Rough figures, taken from calculations and perturbed at random

{"compound": "bixbyite indium sesquioxide", "space_group": "Ia-3, no. 206", "system": "magnesium substitutional on indium paired with a zirconium substitutional on indium (Mg(In)–Zr(In))", "method": "approximate HSE06", "(+/0) defect level above the top of the valence band [eV]": 0.42}
{"compound": "monoclinic zirconium oxide", "space_group": "P21/c, no. 14", "system": "aluminum substitutional on zirconium paired with a lanthanum substitutional on zirconium (Al(Zr)–La(Zr))", "method": "approximate HSE06", "binding energy of the complex ((Al(Zr)–La(Zr))′′ formed from Al(Zr)′ + La(Zr)′, > 0 is attractive) [eV]": 0.11}
{"compound": "monoclinic HfO2", "space_group": "P21/c", "system": "Y on Hf's site next to interstitial Li", "method": "approximate HSE06", "(+/0) defect level below the bottom of the conduction band [eV]": 5.23}
{"compound": "4H-carborundum", "system": "nitrogen substitutional on carbon paired with a missing carbon atom (N(C)–v(C))", "method": "approximate HSE06", "(3+/2+) defect level above the top of the valence band [eV]": 1.09}
{"compound": "α-aluminium oxide", "system": "carbon substitutional on oxygen paired with a fluorine substitutional on oxygen (C(O)–F(O))", "method": "approximate HSE06", "binding energy of the complex ((C(O)–F(O))′′′ formed from C(O)′′ + F(O)′, > 0 is attractive) [eV]": 0.99}
{"compound": "GaN (gallium(III) nitride)", "system": "indium substitutional on gallium paired with a missing nitrogen atom (In(Ga)–v(N))", "method": "approximate HSE06", "(+/0) defect level above the top of the valence band [eV]": 3.03}
{"compound": "β-gallia", "space_group": "C2/m, no. 12", "system": "germanium substitutional on gallium paired with a missing oxygen atom (Ge(Ga)–v(O))", "method": "approximate HSE06", "remark": "Ge_Ga–v_O(+3) has rearranged away from the named sites", "binding energy of the complex (Fermi level at the host's own trapped hole's level, > 0 is attractive) [eV]": -0.68}
{"compound": "Ge (germanium)", "system": "silicon at a substitutional site paired with an interstitial lithium atom (Si(Ge)–Li(i))", "method": "approximate HSE06", "binding energy of the complex (neutral pair from neutral constituents, > 0 is attractive) [eV]": 0.23}
{"compound": "zircon-type ZrSiO4", "space_group": "I41/amd, no. 141", "system": "Hf(i) diffusion, net charge +4", "method": "approximate HSE06", "migration barrier along [0 0 1] [eV]": 1.4}
{"compound": "cubic scandium(III) oxide", "space_group": "Ia-3, no. 206", "system": "aluminum substitutional on scandium paired with a missing oxygen atom (Al(Sc)–v(O))", "method": "approximate HSE06", "remark": "at or just beyond a band edge in HSE06", "(-/2-) defect level above the top of the valence band [eV]": 5.72}
{"compound": "Si (elemental silicon)", "system": "germanium at a substitutional site paired with selenium at a substitutional site (Ge(Si)–Se(Si))", "method": "approximate HSE06", "binding energy of the complex ((Ge(Si)–Se(Si))^• formed from Ge(Si)^× + Se(Si)^•, > 0 is attractive) [eV]": 0.02}
{"compound": "rhombohedral lithium metatantalate", "space_group": "R3c, no. 161", "system": "Cl(i) diffusion, singly positive", "method": "approximate r2SCAN", "ΔE_m for 3D migration [eV]": 0.6}
{"compound": "β-trisilicon tetranitride", "system": "magnesium substitutional on silicon paired with silicon on the nitrogen site (Mg(Si)–Si(N))", "method": "approximate HSE06", "binding energy of the complex ((Mg(Si)–Si(N))′′′ formed from Mg(Si)′′ + Si(N)′, > 0 is attractive) [eV]": -1.62}
{"compound": "AlN (aluminium nitride)", "system": "magnesium substitutional on aluminum paired with a missing nitrogen atom (Mg(Al)–v(N))", "method": "approximate HSE06", "binding energy of the complex ((Mg(Al)–v(N))^× formed from Mg(Al)′ + v(N)^•, > 0 is attractive) [eV]": 1.36}
{"compound": "HfZrO4", "space_group": "Pc", "system": "Al on Hf's site next to Sr on Hf's site, an ordered alloy", "method": "approximate HSE06", "binding energy of the complex (Fermi energy at the conduction band edge, > 0 is attractive) [eV]": 0.36}
{"compound": "MgO", "space_group": "Fm-3m", "system": "B on Mg's site next to Ga on Mg's site", "method": "approximate HSE06", "remark": "B_Mg–Ga_Mg(-2) has rearranged away from the named sites", "(0/2-) defect level above the top of the valence band [eV]": 5.5}
{"compound": "bulk 2H-molybdenum(IV) sulfide", "space_group": "P63/mmc, no. 194", "system": "N(i) diffusion, net charge 0, unpaired electrons: 1", "method": "approximate r2SCAN", "migration barrier in the (0 0 1) plane [eV]": 2.07}
{"compound": "zinc-blende GaP", "space_group": "F-43m", "system": "vacancy of Ga next to a vacancy of P", "method": "approximate HSE06", "remark": "v_Ga can rearrange into a lower defect; v_P can rearrange into a lower defect", "binding energy of the complex ((v(Ga)–v(P))^• formed from v(Ga)^× + v(P)^•, > 0 is attractive) [eV]": 2.51}
{"compound": "alpha-quartz SiO2", "space_group": "P3221", "system": "Hf on Si's site next to interstitial Li", "method": "approximate HSE06", "binding energy of the complex (neutral pair from neutral constituents, > 0 is attractive) [eV]": 0.67}
{"compound": "InP (indium(III) phosphide)", "system": "missing indium atom (v(In))", "method": "approximate HSE06", "remark": "v_In can rearrange into a lower defect", "(-/2-) defect level above the top of the valence band [eV]": 0.79}
{"compound": "rhombohedral lanthanum aluminum oxide", "space_group": "R-3c, no. 167", "system": "calcium substitutional on lanthanum (Ca(La))", "method": "approximate HSE06", "(0/-) defect level below the bottom of the conduction band [eV]": 5.24}
{"compound": "GeO2", "space_group": "P3121", "system": "Cu migration by the interstitial mechanism, α-quartz, charge +1", "method": "approximate r2SCAN", "migration barrier along [0 0 1] [eV]": 0.05}
{"compound": "hafnon (hafnium orthosilicate)", "system": "fluorine substitutional on oxygen paired with a fluorine substitutional on oxygen (F(O)–F(O))", "method": "approximate HSE06", "binding energy of the complex ((F(O)–F(O))^•• formed from F(O)^• + F(O)^•, > 0 is attractive) [eV]": -0.37}
{"compound": "tetragonal strontium titanium oxide", "space_group": "I4/mcm, no. 140", "system": "magnesium substitutional on titanium paired with a missing oxygen atom (Mg(Ti)–v(O))", "method": "approximate HSE06", "remark": "sensitive to the host's soft mode; the perfect host can distort, which the reference lacks; the host may rearrange around Mg_Ti(0)", "binding energy of the complex (neutral pair from neutral constituents, > 0 is attractive) [eV]": 5.73}